At the ML-HSE06 level, the lithium titanium sulfide LiTiS (space group R3̄m) shows an estimated E_gap of 0.0 eV. According to ML-HSE06, C₁₂H₁₄N₄O₄Zn (space group R3̄m) has an estimated E_gap of 4.5 eV.